Learned estimates of DFT results for real and hypothetical materials

Ag2HgGeOS3 (P1) by ML-r2SCAN+rVV10 → G-modulus 13.0 GPa
Bi (R-3m), dilute Zr solute by ML-r2SCAN+rVV10 → enthalpy of solution from the pure element 0.82 eV
HfAs (Fm-3m), (100) surface by an ML model of the study of adsorption in HSE06 (starting from r2SCAN's structures) → HSE06 adsorption energy of O -0.94 eV
K3Sr8TlZn4F24 (Imma) by ML-r²SCAN → effective mass (holes) 2.41 mₑ